Machine-learning estimates, not calculations

## α-Al2O3, nearest-neighbor pair of an Al vacancy and Be on the Al site
estimated HSE06 results
remark: shallow levels aren't counted
transition level above valence band (-2/-3): 2.18 eV

## 4H-SiC in P63mc, Pt on Si's site next to interstitial H
ML-predicted HSE06 results
remark: shallow levels aren't counted
+1/0 ionization level above the VBM: 0.7 eV

## rutile TiO2, F_O-K_Ti complex
surrogate HSE06 results
fixed-charge binding energy for F_O(+1) + K_Ti(0) → F_O–K_Ti(+1): 0.53 eV

## monoclinic HfO2 in P21/c, Mn_i interstitial beside Ti replacing a Hf atom
ML-HSE06 results
remark: shallow levels aren't counted
+3/+2 ionization level above the VBM: 2.15 eV

## monoclinic ZrO<sub>2</sub> in P2<sub>1</sub>/c, complex formed by substitutional Nb on the Zr site and an interstitial vanadium atom
ML-predicted HSE06 hybrid DFT results
remark: shallow levels aren't counted
charge-state transition level (+2/+3) referenced to the VBM: 2.9 eV

## rutile GeO2, Si on O's site next to Zr on Ge's site
ML-HSE06 results
remark: shallow levels aren't counted
charge transition level (0/-1) below the conduction band minimum: 0.9 eV

## α-quartz SiO2 in P3221, Ga replacing a Si atom next to Sr replacing a Si atom
estimated HSE06 results
remark: shallow levels aren't counted
transition level below conduction band (-2/-3): 3.02 eV

## beta-Si3N4 in P63/m, Li replacing a Si atom paired with P at a Si site
surrogate HSE06 results
remark: shallow levels aren't counted
energy of the +1/0 transition above the valence band top: 0.41 eV

## h-BN in P63/mmc, nearest-neighbor pair of a nitrogen vacancy and a F_N substitution
ML-predicted HSE06 results
fixed-charge binding energy (q = +2): -0.28 eV

## bulk 2H-MoS2, nearest-neighbor pair of substitutional Sb on the Mo sublattice and In at a Mo site
ML-predicted HSE06 results
remark: shallow levels aren't counted
ε(-2/-3) referenced to the valence band edge: 0.82 eV

## C-type Sc2O3, Zr_Sc substitutional defect and K on the Sc sublattice on neighbouring sites
surrogate HSE06 results
binding energy (positive if they attract) (K_Sc(-2) + Zr_Sc(-1) → K_Sc–Zr_Sc(-3)): -0.21 eV

## zinc-blende GaAs, Se on As's site next to Ti on Ga's site
ML-estimated HSE06 results
E_B (neutral): 0.18 eV

## zinc-blende InP in F-43m, substitutional Al on the In site directly beside Ta on the In sublattice
ML-HSE06 results
reaction energy gain for Al_In(0) + Ta_In(0) → Al_In–Ta_In(0): -0.02 eV

## zinc-blende ZnS, extra, interstitial oxygen atom beside oxygen replacing a sulfur atom
estimated HSE06 results
E_B (neutral): 0.76 eV

## rhombohedral LaAlO3, nearest-neighbour pair of one Mo atom in place of a host Al atom and one Cd atom in place of a host Al atom
ML-HSE06 results
remark: shallow levels aren't counted
transition level above valence band (-1/-2): 5.15 eV

## Ge, Sb_i in charge state +3, diamond-cubic
surrogate r2SCAN results
hopping barrier for long-range diffusion: 1.4 eV